Machine-learning estimates, not calculations

ordered zinc-blende Si0.5Ge0.5, Mn interstitial migration, -1 charge state; ML-estimated r²SCAN; migration barrier: 0.78 eV
zinc-blende BAs, vacancy-assisted diffusion of substitutional Ni on B sites, neutral; surrogate r²SCAN; migration barrier: 3.25 eV
LaAlO3 [R-3c], Br migration by the interstitial mechanism, rhombohedral, charge +3; estimated r²SCAN; migration barrier: 2.08 eV
zinc-blende InP, W interstitial migration, +6 charge state; ML-estimated HSE06; migration barrier: 2.68 eV
zinc-blende CdTe, Ti interstitial migration, +3 charge state; ML-estimated HSE06; migration barrier: 1.21 eV
TaN [P-6m2], Pt migration by the vacancy mechanism, WC-type, on N's site, paired with a vacancy of N; ML-predicted r²SCAN; migration barrier: 4.9 eV
zinc-blende GaP, Ca interstitial migration, +2 charge state; ML-HSE06; migration barrier: 1.47 eV
MgO [Fm-3m], C migration by the interstitial mechanism, rock-salt, charge -2; ML-predicted r²SCAN; migration barrier: 2.16 eV
wurtzite BeO, S interstitial migration, -2 charge state; ML-predicted r²SCAN; migration barrier: 2.35 eV
HfO2 [Pca21], Cu migration by the interstitial mechanism, polar orthorhombic, charge 0; ML-HSE06; migration barrier: 1.27 eV
ZnO [P63mc], P migration by the vacancy mechanism, wurtzite, on O's site, paired with a vacancy of O, charge -1; ML-r²SCAN; migration barrier: 2.85 eV
4H-SiC, vacancy-assisted diffusion of substitutional vanadium on Si sites, +2 charge state; ML-HSE06; migration barrier: 5.82 eV
ZrO2 [P42/nmc], Ag migration by the interstitial mechanism, tetragonal, charge 0; ML-estimated r²SCAN; migration barrier: 1.38 eV
corundum Al2O3, vacancy-assisted diffusion of substitutional Cu on Al sites, -5 charge state; surrogate r²SCAN; migration barrier: 2.26 eV
wurtzite AlN, Mn interstitial migration, neutral; ML-HSE06; migration barrier: 1.18 eV
GeO2 [P3121], Fe migration by the interstitial mechanism, α-quartz, charge 0; surrogate r²SCAN; migration barrier: 0.47 eV
bixbyite Y2O3, vacancy-assisted diffusion of substitutional Se on O sites, +2 charge state; surrogate r²SCAN; migration barrier: 2.13 eV
Si3N4 [P63/m], Ti migration by the interstitial mechanism, β-phase, charge +1; estimated r²SCAN; migration barrier: 0.85 eV
TiO2 [I41/amd], Mo migration by the interstitial mechanism, anatase, charge +2; ML-estimated r²SCAN; migration barrier: 1.55 eV
rhombohedral LiTaO3, Pt interstitial migration, +2 charge state; ML-r²SCAN; migration barrier: 1.95 eV
C [Fd-3m], Cd migration by the vacancy mechanism, diamond-cubic, on C's site, paired with a vacancy of C, charge 0; ML-estimated HSE06; migration barrier: 9.95 eV
zircon-type HfSiO4, Mo interstitial migration, neutral; estimated r²SCAN; migration barrier: 0.82 eV
zircon-type ZrSiO4, Ga interstitial migration, +3 charge state; surrogate r²SCAN; migration barrier: 0.36 eV
bixbyite In2O3, Fe interstitial migration, +1 charge state; estimated r²SCAN; migration barrier: 0.62 eV